ML-r2SCAN+rVV10 shifted to the HSE06 gap gives NiRb2Te4V [C2/c] a n(0) of 2.90.
ML-r2SCAN+rVV10 shifted to the HSE06 gap predicts that Ba6Se5Te [C2/m] has a n(0) of 2.22.
ML-r2SCAN shifted to the HSE06 gap predicts that Ge2LaO9Sn2 [P1] has a n(0) of 1.98.
ML-r2SCAN shifted to the HSE06 gap predicts that AuS3SrY [Cmcm] has a n(0) of 2.52.
ML-r2SCAN shifted to the HSE06 gap gives MnRuSnTa [F-43m] a n(0) of 4.54.
ML-r2SCAN shifted to the HSE06 gap gives Ag3Ge5P6 [I-43m] a n(0) of 3.77.
ML-r2SCAN+rVV10 shifted to the HSE06 gap predicts that Br2Cu3O6Tc2 [C2/m] has a n(0) of 2.55.
ML-r2SCAN shifted to the HSE06 gap predicts that lithium thiogallate [P21/c] has a n(0) of 2.12.
ML-r2SCAN+rVV10 shifted to the HSE06 gap predicts that C6H11BrN2O [P-1] has a n(0) of 1.72.
ML-r2SCAN shifted to the HSE06 gap gives Be3S16Sr3Th4 [I-42d] a n(0) of 2.52.
ML-r2SCAN shifted to the HSE06 gap gives BeFMgNaO6Si2 [P212121] a n(0) of 1.537.
ML-r2SCAN+rVV10 shifted to the HSE06 gap gives F4Ge5HN [Pnma] a n(0) of 2.15.
ML-r2SCAN+U shifted to the HSE06 gap predicts that Sr3Zr2VO9 [C2/m] has a n(0) of 2.06.
ML-r2SCAN shifted to the HSE06 gap gives CaBeS2 [Pna21] a n(0) of 2.15.
ML-r2SCAN+rVV10 shifted to the HSE06 gap gives KHgScBr6 [P-31c] a n(0) of 1.92.
ML-r2SCAN+U shifted to the HSE06 gap gives MnNb2O12Ta2 [P2/m] a n(0) of 2.22.